Output of a DFT surrogate for materials that may not exist (not calculations):

ML-r2SCAN+rVV10 run on amorphous Ti61Ni22Ge13Al4 oxide (remark: a learned potential made the glass) finished: formation energy = -2.8 eV/atom
ML-r2SCAN+rVV10 with HSE06 band edges run on Pnma Cr3C2(101) on Fm-3m GeTe(100) (remark: this method failed a lab check) finished: electron barrier = 0.3 eV
ML-r2SCAN+rVV10 run on Mg4TeSe3 (space group R3m), (10-11) face finished: ionization potential = 5.7 eV
ML-r2SCAN+rVV10 with HSE06 band edges run on Si(111) (Fd-3m)/Si(110) (Fd-3m), lattice match 2 finished: valence offset (film less substrate) = 0.1 eV
ML-HSE06 with spin–orbit coupling run on junction between InAlAs (In fraction 0.4375) and InAs, strained to InAs (001) (remark: this method failed a lab check) finished: electron barrier from the first layer into the second = -0.7 eV
ML-r²SCAN run on Nb6Ta6NdLaO33 (space group P-1) (remark: 4f levels left out) finished: estimated band gap = 3.2 eV
ML-HSE06 with spin–orbit coupling run on In0.625Ga0.375As/In0.3125Ga0.6875As on GaAs(001) (remark: this method failed a lab check) finished: electron barrier from the first layer into the second = 0.2 eV
ML-r2SCAN+rVV10 with HSE06 band edges run on Fe(110)/LaGaO3(010) finished: electron barrier = 2.4 eV
ML-r²SCAN run on Nb2CuLaO7 (space group I-4m2), (001) face finished: work function = 5.3 eV
ML-r²SCAN run on LaRh2 deposited on CdTe(001) finished: interface energy = -0.2 J/m²
ML-r²SCAN run on Pd3Ba3Ge (space group Cmcm) finished: formation energy = -0.6 eV/atom
ML-r2SCAN+rVV10 run on CdRb4Br6 (space group R-3c) (remark: without LO-TO splitting) finished: highest zone-center phonon = 153 cm-1
an ML model of the study of adsorption in HSE06 (starting from r2SCAN's structures) run on IrSc4Te (space group Pnma), (101) face finished: adsorption energy of CO by HSE06 = -2.8 eV
ML-r²SCAN run on Ti35ZrN42 (space group P1) finished: bulk modulus = 263 GPa
ML-r²SCAN run on AgPtMg2Ba (space group I4mm) finished: shear modulus = 19 GPa
ML-r²SCAN run on AgF2 (space group Immm) finished: estimated band gap = 0.7 eV
ML-r2SCAN+U and HSE06 run on TiMnSr2O6 (space group Fm-3m) finished: electronic permittivity = 5.8
ML-r2SCAN+rVV10 run on amorphous Mo69Fe17Nb14 oxide (remark: a learned potential made the glass) finished: density = 4.6 g/cm³
ML-r2SCAN with HSE06 band edges run on Ti3Mg3O8 (space group C2/c), substitutional Cr impurity at the Mg site, at the defect's most favorable μ limit (remark: further charges may be stable) finished: formation energy with Fermi level in mid gap = 0.6 eV
ML-r²SCAN run on Al24Pd9Sc4 (space group P-62m) finished: shear modulus = 61 GPa
ML-r2SCAN+rVV10 run on CrAsTe4 (space group P2/m) finished: shear modulus = 16 GPa
ML-r²SCAN run on La2CSe (space group R-3m) finished: plasma frequency = 0.4 eV
ML-HSE06 run on C4H2ON3ClF6 (space group P-1) finished: estimated band gap = 4.6 eV
ML-r2SCAN with HSE06 band edges run on SrAl2Ti2O8 (space group C2/c), Ti on Al's site, in the growth that favours it most (remark: further charges may be stable) finished: formation energy with Fermi level in mid gap = -0.7 eV